# Surrogate-model predictions for possibly hypothetical materials

ML-HSE06 gives TlVF6 (space group R-3m) a predicted least direct gap with spin-orbit coupling of 3.94 eV.
ML-HSE06 gives TlYPa2O8 (space group No. 82) a predicted least direct gap with spin-orbit coupling of 3.47 eV.